* amorphous SiN₂.₀₃ (mass density 2.686 g cm⁻³): ML-r2SCAN meta-GGA (remark: a learned potential made the glass) static dielectric constant 8
* Ge₃TiO₈ (#154), neutral oxygen vacancy, O-rich regime: ML-r2SCAN meta-GGA defect formation enthalpy ΔHf 3.2 eV
* Mg₃In₄Ni₂Pd₃(011̄5) surface (#166): ML-r2SCAN meta-GGA surface energy per unit area 1.1 J/m^2
* Cr₅Ni₈Ga₃(113) surface (#123): ML-r2SCAN meta-GGA surface energy per unit area 2.1 J/m^2
* Sr2Pd3Cu (P63/mmc): ML-r2SCAN meta-GGA shear modulus 32 GPa
* TiIr/β-Ga₂O₃(100) contact: ML-r2SCAN with HSE06 band edges (remark: this method failed a lab check) ΦBn 0.2 eV
* C₁₆H₁₆NO₂Ru (#2): ML-r2SCAN+rVV10 electron band mass 10 m_0
* amorphous Si42Ba24B21Al13 oxide: ML-r2SCAN+rVV10 (remark: a learned potential made the glass) gravimetric density 3.3 g/cm3
* Sr₂TaN₃ (#36): ML-HSE06 hybrid DFT estimated energy band gap 3.4 eV
* amorphous silicon phosphorus aluminum oxide (P/(Si+P+Al) = 0.33, Al/(Si+P+Al) = 0.18): ML-r2SCAN with HSE06's shift (remark: a learned potential made the glass; this method failed a lab check) estimated Tauc gap 7.5 eV
* Ba0.5Pb0.5SnO3/SrSnO3 on Sr0.5Pb0.5ZrO3(001): an ML model of a dielectric-dependent hybrid+SOC (remark: this method failed a lab check) valence-band edge of Ba₀.₅Pb₀.₅SnO₃ above that of SrSnO₃ 0.6 eV
* largely disordered ZrRu in contact with amorphous hafnium oxide, interfacial oxygen 2 nm⁻²: ML-r2SCAN meta-GGA (remark: a learned potential made the glass; this method failed a lab check) eWF 3.8 eV
* Sr₈PtSi₂O₁₄ (#5), platinum–strontium anti-site defect pair, charge: 0: ML-r2SCAN meta-GGA ΔE for site exchange of a nearby atom pair 3.5 eV
* amorphous Pb-doped SrO (4 cation % Pb): ML-r2SCAN+rVV10 (remark: a learned potential made the glass) formation energy per atom -2.8 eV/atom
* Ca6Sc9Sn4Te6As5 (Cm): ML-r2SCAN+rVV10 plasma frequency 1.6 eV
* CaGd₂O₄ (#62): ML-r2SCAN+U, with HSE06's ε∞ static relative permittivity 27